Surrogate-model predictions

crystal  theory  remark  result
P4/mbm YB4(001) on Pnma BaBr2(100)  ML-predicted r2SCAN+rVV10  this method failed a lab check: work of separation  ideal work of separation (W$_{sep}$) 0.78 J m⁻²
P6/mmm ZrB$_{2}$ (0001)/I4$_{1}$/a SrMoO$_{4}$ (001)  ML-predicted r2SCAN+rVV10  this method failed a lab check: work of separation  ideal work of separation (W$_{sep}$) 2.16 J m⁻²
I4/mcm Co$_{2}$B (110)/Fm$\bar{3}$m Ag (110)  ML-predicted r2SCAN+rVV10  -  ideal work of separation (W$_{sep}$) 2.75 J m⁻²
F$\bar{4}$3m ZrCoBi (110)/Fm$\bar{3}$m CsH (100)  ML-predicted r2SCAN+rVV10  -  ideal work of separation (W$_{sep}$) 0.72 J m⁻²
Zr (0001) on top of TiSi (210)  ML-predicted r2SCAN+rVV10  this method has passed no lab check, and failed one on pairs that react  separation work 3.42 J m⁻²
Fm-3m Cu(111) on I222 Ag2BaSnS4(010)  ML-predicted r2SCAN+rVV10  this method failed a lab check: work of separation  ideal work of separation (W$_{sep}$) 1.32 J m⁻²
Fddd RuAl$_{2}$ (001)/Fm$\bar{3}$m SrF$_{2}$ (110)  ML-predicted r2SCAN+rVV10  -  ideal work of separation (W$_{sep}$) 0.59 J m⁻²
R$\bar{3}$m GeSb$_{2}$Te$_{4}$ (0001)/Fm$\bar{3}$m SrO (100)  ML-predicted r2SCAN+rVV10  -  ideal work of separation (W$_{sep}$) 0.36 J m⁻²
P3$_{1}$21 AlAsO$_{4}$ (0001)/P6$_{3}$/mmc MoSe$_{2}$ (0001)  ML-predicted r2SCAN+rVV10  -  ideal work of separation (W$_{sep}$) 0.4 J m⁻²
P6/mmm TaB$_{2}$ (10$\bar{1}$1)/R$\bar{3}$m CuGaO$_{2}$ (01$\bar{1}$2)  ML-predicted r2SCAN+rVV10  this method failed a lab check: work of separation  ideal work of separation (W$_{sep}$) 1.18 J m⁻²
Cmcm Sr$_{2}$Ta$_{2}$O$_{7}$ (010)/I$\bar{4}$2m Cu$_{2}$CdGeTe$_{4}$ (103)  ML-predicted r2SCAN+rVV10  -  ideal work of separation (W$_{sep}$) 0.34 J m⁻²
Pa$\bar{3}$ PdAs$_{2}$ (110)/P6$_{3}$/mmc Hf$_{2}$S (0001)  ML-predicted r2SCAN+rVV10  -  ideal work of separation (W$_{sep}$) 3.61 J m⁻²
Fm$\bar{3}$m Pb (111)/Fd$\bar{3}$m Fe$_{3}$O$_{4}$ (100)  ML-predicted r2SCAN+rVV10  -  ideal work of separation (W$_{sep}$) 0.91 J m⁻²
Pm$\bar{3}$m SrMg (111)/I4/mmm In (101)  ML-predicted r2SCAN+rVV10  -  ideal work of separation (W$_{sep}$) 1.59 J m⁻²
Pnma PbCl2(001) on P-3m1 Mg3Sb2(0001)  ML-predicted r2SCAN+rVV10  -  ideal work of separation (W$_{sep}$) 0.81 J m⁻²
P2$_{1}$/c MoO$_{2}$ (010)/Pm$\bar{3}$m LaMg (111)  ML-predicted r2SCAN+rVV10  -  ideal work of separation (W$_{sep}$) 3.39 J m⁻²